Machine-learning estimates, not calculations

* InGaZnO4 (space group P2/m), vacant Ga site beside a Re_Ga substitution, an ordered alloy: ML-estimated HSE06 (remark: shallow levels aren't counted) ε(0/-1) above the valence band maximum 2.81 eV
* zinc-blende InP (space group F-43m), first-neighbour pair formed by a vacancy on the In sublattice and substitutional B on the In site: surrogate HSE06 binding energy (Fermi level at the valence band's top) 0.38 eV